Machine-learning estimates, not calculations

Sb(0001) [R-3m] on SiSe2(100) [Ibam]; ML-estimated r²SCAN+rVV10 (remark: this method failed a lab check: work of separation); work of separation 0.18 J/m2
Zr2Ni(110) [I4/mcm] on CdBr2(0001) [P63mc] [4H polytype]; ML-estimated r²SCAN+rVV10 (remark: this method failed a lab check: work of separation); work of separation 1.25 J/m2
LiPb(11-20) [R-3m] on TiSi2(021) [Cmcm]; ML-estimated r²SCAN+rVV10; work of separation 1.32 J/m2
ZrTe(11-20) [P-6m2] on Pd(100) [Fm-3m]; ML-estimated r²SCAN+rVV10; work of separation 3.15 J/m2
LiCoO2(0001) [R-3m] on Li2O(111) [Fm-3m]; ML-estimated r²SCAN+rVV10; work of separation 1.57 J/m2
Ga(100) [Cmce] on Sr3As4(010) [Fdd2]; ML-estimated r²SCAN+rVV10 (remark: this method failed a lab check: work of separation); work of separation 0.94 J/m2
C2/m TiO(20-1) on Fd-3m LiGa(100); ML-estimated r²SCAN+rVV10; work of separation 1.53 J/m2
Bi(0001) on SnO2(101) (rutile structure); ML-estimated r²SCAN+rVV10 (remark: this method failed a lab check: a work of adhesion's change between two substrates); work of separation 0.68 J/m2
RbLuSe2(10-14) [R-3m] on SrIn2P2(10-10) [P63/mmc]; ML-estimated r²SCAN+rVV10; work of separation 0.52 J/m2
Ni3Sn4(001) [C2/m] on CaI2(0001) [P-3m1]; ML-estimated r²SCAN+rVV10 (remark: this method failed a lab check: work of separation); work of separation 0.27 J/m2
YZn(100) [Pm-3m] on PdCu3(100) [Pm-3m]; ML-estimated r²SCAN+rVV10; work of separation 3.72 J/m2
TiO(001) [C2/m] on SiO2(10-10) [P3221]; ML-estimated r²SCAN+rVV10 (remark: this method failed a lab check: work of separation); work of separation 3.07 J/m2